Rough figures, taken from calculations and perturbed at random

When S on O's site next to interstitial Li in monoclinic HfO2 (P21/c) is calculated with approximate DFT-HSE06 (remark: some electrons of S_O–Li_i(0) may be the host's own; a level of S_O–Li_i may be missing), the (1+/0) CTL below the CBM is 0.33 eV.